A fitted model's guesses (not first-principles results)

Crystal & Space group & System & Functional & Remark & Result \\
\hline
BaCaAl2Ge2 & P4mm & - & ML-r²SCAN+rVV10 & - & G 27 GPa \\
Ho3SbO7 & Cmcm, #63 & - & ML-r2SCAN & without LO-TO splitting & maximum zone-center phonon frequency (no LO-TO splitting) 809 cm^-1 \\
Sc12VN7 & Pm, #6 & - & ML-r2SCAN & - & estimated band gap 0.0 eV \\
film of Hf2Pd on 3C-SiC(110) & - & - & ML-r²SCAN with HSE06 band edges & this method failed a lab check & barrier height Φ_Bn 0.4 eV \\
C9H10NO9Sm & P-1, #2 & - & ML-r²SCAN+rVV10 & - & formation energy -0.9 eV per atom \\
La3LiGeS7 & P6_3, #173 & point defect La_Li, defect formation energy minimized over growth conditions & ML-r²SCAN with HSE06 band edges & further charges may be stable & formation energy ΔE_f with the Fermi level at the center of the bandgap 1.4 eV \\
CaGeSiO5 & C2/c, #15 & point defect Si_Ge, defect formation energy minimized over growth conditions & ML-r²SCAN with HSE06 band edges & further charges may be stable & formation energy ΔE_f with the Fermi level at the center of the bandgap 0.5 eV \\
Ti6Re2Ru3Hg5 & Pmmm & - & ML-r²SCAN+rVV10 & - & estimated band gap 0.0 eV \\
a-Ta2O5-ZrO2 (31.9 mol% ZrO2, balance Ta2O5) & - & - & ML-r²SCAN+rVV10 & a learned potential made the glass & formation energy relative to the pure elements -3.1 eV per atom \\
LiAlSe2 & R-3m, #166 & - & ML-r2SCAN & - & CBM effective mass 0.4 m_0 \\
CuBi2PtO6 & R3 & at 300 K & ML-r2SCAN & - & κ_lat without phonon-isotope scattering 2.8 W/(m·K) \\
ordered Ga0.5Al0.5P & P-4m2, #115 & point defect H_i, defect formation energy minimized over growth conditions & ML-r²SCAN with HSE06 band edges & further charges may be stable & formation energy ΔE_f with the Fermi level at the center of the bandgap 2.1 eV \\
Mg3CrO6 & Cmc2_1, #36 & (100) surface & an ML model of the study of adsorption in HSE06+D4 (starting from r²SCAN+rVV10's structures) & - & adsorption energy ΔE_S calculated with HSE06+D4 0.2 eV \\
GdHF2 & R3, #146 & - & ML-r²SCAN+rVV10 & - & effective mass of holes 4 m_0 \\
C10H10N4O4S2 & P2_1/c, #14 & - & ML-r²SCAN+rVV10 & - & effective mass of holes 6 m_0 \\
monolayer MoSSe (Se side down) on Sn(101) & - & - & ML-r²SCAN+rVV10 & - & work of separation without relaxation 0.4 J/m^2 \\
Sn(100)/Ca-terminated CaZrO3(010) & - & - & ML-r²SCAN+rVV10 & this method failed a lab check & work of separation W_sep 0.7 J/m^2 \\
K2Ca(HCl2)4 & P4/nnc, #126 & (103) surface & ML-r2SCAN & - & E_vac − E_VBM 7.3 eV \\
HfRh on GaAs(001) & - & - & ML-r2SCAN & - & specific interface energy γ_i 0.5 J/m^2 \\
Ru2B3(10-12) (P6_3/mmc) on top of C(100) (Fd-3m) & - & - & ML-r²SCAN+rVV10 with HSE06 band edges & this method failed a lab check & barrier height Φ_Bn 4.4 eV \\
TaPd2Te2 bilayer & - & - & ML-r²SCAN+rVV10 & this method failed a lab check & ideal work of separation 0.37 J/m^2 \\
a-La2O3-SnO2-Ga2O3-In2O3 (molar ratio 24.2:43.8:18:14.1) & - & - & ML-r2SCAN & a learned potential made the glass & low-frequency dielectric constant 17 \\
δ-SrSiO3 & - & point defect Se_O & ML-HSE06 & further charges may be stable & acceptor ionization energy (−1/0) 5.8 eV \\
Sr7Nb6F21 & R-3, #148 & (Nb_Sr + Sr_Nb) defect complex, charge: 0 & ML-r2SCAN & - & formation energy of a pair of neighbouring anti-site defects 4.2 eV \\
a-Co45B35C15W5 & - & - & ML-r2SCAN & a learned potential made the glass & formation energy relative to the pure elements 0.1 eV per atom \\
NaCuZnTe2 & P3m1, #156 & point defect Va_Te & ML-HSE06 & further charges may be stable & acceptor ionization energy (−1/0) 0.8 eV \\
Y4Ra3Rh2 & C2/m & - & ML-r2SCAN & - & estimated band gap 0.0 eV \\
FeTi7N8 & Fm-3m, #225 & point defect Va_Fe^{×}, Fe-rich & ML-r2SCAN & - & energy of formation -0.3 eV \\
MgNi6As3P & P6mm & - & ML-r2SCAN & - & estimated band gap 0.0 eV \\
ML WS2–a-Y0.8Ta0.2O1.7 interface & - & - & ML-r²SCAN with hybrid band edges & a learned potential made the glass; this method failed a lab check & conduction-band edge of Y0.8Ta0.2O1.7 above that of WS2 2.8 eV \\
a-Si0.7Ca0.16Nb0.14O1.08N0.56 & - & - & ML-r2SCAN & a learned potential made the glass & low-frequency dielectric constant 9 \\
Ti4TaZn3 & P4/mmm & - & ML-r2SCAN & - & plasma frequency ω_p 2.8 eV \\